These notes report only estimates from a machine-learned model of what the named methods would give, not calculations or measurements. Some random noise has been added.

With ML-r2SCAN, the segregation energy (negative when the best interface site is more stable than a site inside the semiconductor) for N substituting for Si at the Si(110) face beneath a layer of PtTe2 (remark: an idealized interface) is about -1.4 eV.
As for an interface holding 8.3 atoms of H per square nanometre between Rh(001) and IrO2(100) (rutile structure) (remark: this method has passed no lab check, and failed one on pairs that react), the interfacial work of separation (both surfaces relaxed, impurity retained by the one that binds it more strongly) with ML-r2SCAN+rVV10 comes out at 2.73 J/m².
For reference, the ML-HSE06 total binding energy (energy released on assembling the neutral cluster from isolated neutral defects) for a cluster of one Ga and three As substituted next to a vacancy in Ge is 5.3 eV.
The predicted binding energy for Na occupying one Si site next to a substitutional Nb atom in Si (remark: all defects neutral), using ML-HSE06, is 2.9 eV.
Using ML-r2SCAN, we find that the interfacial segregation energy for the CoSi2 (fluorite type)/Si(111) interface with a substitutional Te atom (remark: an idealized interface) is -1.4 eV.
For reference, the ML-HSE06 binding energy for the first-neighbour pair formed by an extra F atom between lattice sites and F at an interstitial site in Ge (Fd-3m) (remark: all defects neutral) is 1.1 eV.
For the interstitial binding energy (relative to the existing neutral cluster and a distant neutral interstitial, positive if bound) of a single Al interstitial bound to the vacancy-dopant cluster Sn2V in silicon, ML-HSE06 yields about 4.14 eV.
With exchange and correlation described by ML-r2SCAN, the work of adhesion (energy per area to part the interface into relaxed surfaces, leaving the impurity where the energy is lower) for Sn(100) on delafossite-type PdCoO2(01-12) with 7.7e14 atoms/cm² of F between them (remark: not checked against measurements) is 0.91 J/m2.
